Values estimated by a neural network for known or invented materials (not simulated directly).

* Ag₂AlBO₄ in P4₂/nnm, tetragonal: ML-r2SCANh static dielectric constant 9.1
* MnTiMoO₆ in I4₁/acd, tetragonal: ML-r2SCAN+U and HSE06 static dielectric constant 39.9
* Ag2CdSiTeSe3 in R-3: ML-r2SCANh static dielectric constant 10.1
* Ag2CdGeTe4 in I-42m: ML-r2SCAN and r2SCAN+rVV10 static dielectric constant 14.2
* GaWO(PO₄)₂ in Ccce, orthorhombic: ML-r2SCAN+U and HSE06 static dielectric constant 7.8
* BaSc₂SnSb₂S₁₀ in P1̄, triclinic: ML-r2SCAN and r2SCAN+rVV10 static dielectric constant 19.1
* Sr₂C₂O in Pnma, orthorhombic: ML-r2SCAN and HSE06 static dielectric constant 11.0
* Mg₅CuO₆ in C2/m, monoclinic: ML-r2SCAN and HSE06 static dielectric constant 11.3
* SrFeSbMo₃O₁₄ in P2₁, monoclinic: ML-r2SCAN+U, with HSE06's ε∞ static dielectric constant 10.6
* Na₅Ta₂Nb₃O₁₀F₁₀ in Pc, monoclinic: ML-r2SCAN meta-GGA static dielectric constant 28.0
* NaAgMgSiO₄ in C2/m, monoclinic: ML-HSE06 hybrid DFT static dielectric constant 8.3
* Sr₃ZnO₄ in Cmmm, orthorhombic: ML-r2SCAN and r2SCAN+rVV10 static dielectric constant 34.4
* K₄SnSb₂F₁₄ in P1̄, triclinic: ML-r2SCAN meta-GGA static dielectric constant 7.6
* Fr₂Ba₂HgSeF₆ in P6̄c2, hexagonal: ML-r2SCAN and r2SCAN+rVV10 static dielectric constant 9.4
* V₇TaO₂₀ in P4/n, tetragonal: ML-r2SCAN+rVV10 static dielectric constant 66
* B₅V₂O₁₂ in C2, monoclinic: ML-PBEsol+U static dielectric constant 8.4
* Zr3Ti3PdPb5O18 in Cm: ML-r2SCAN meta-GGA static dielectric constant 85
* Cs₆Ni₃As₂P₄ in Cmcm, orthorhombic: ML-r2SCAN meta-GGA static dielectric constant 11.8
* Ca6CoN5 in P63/mcm: ML-r2SCAN and HSE06 static dielectric constant 14.1
* O in Cmcm, orthorhombic: ML-r2SCAN meta-GGA static dielectric constant 6.21
* AgScSeS in Cc: ML-r2SCAN meta-GGA static dielectric constant 17.4
* Fe4MoWO8 in C2/m: ML-r2SCAN+U and HSE06 static dielectric constant 14.6
* Sn₃Sb₆TePd₂O₁₈ in C2/m, monoclinic: ML-r2SCAN meta-GGA static dielectric constant 15.9
* Th(MoO4)(OH)2 in Pnma: ML-r2SCAN meta-GGA static dielectric constant 12.2
* MgIn2Ni3Bi2S11 in Cc: ML-r2SCAN meta-GGA static dielectric constant 23.1
* Ba₃Sm₂Ge₄O₁₄ in P321, trigonal: ML-r2SCAN meta-GGA static dielectric constant 11.5
* Ni₅SnO₈ in Cmmm, orthorhombic: ML-r2SCAN+U and HSE06 static dielectric constant 10.4
* Sr2InTaS6 in P21/c: ML-r2SCAN meta-GGA static dielectric constant 48.9
* Zn₂OS in I4̄2d, tetragonal: ML-r2SCAN meta-GGA static dielectric constant 9.7
* In8Si7Bi3S27 in C2/c: ML-r2SCAN meta-GGA static dielectric constant 17.7
* PbNd₆O₄(SbO₄)₄ in P1̄, triclinic: ML-HSE06 hybrid DFT static dielectric constant 20.9
* Bi₂CrO₆ in Aea2, orthorhombic: ML-r2SCAN meta-GGA static dielectric constant 43.0